SrCaZn7F18 (space group P-1)
functional: ML-r²SCAN
conduction-band effective mass: 0.50 m₀

Hf2Ga2CuMo4Au4 (space group Pmm2)
functional: ML-r²SCAN
G-modulus: 66 GPa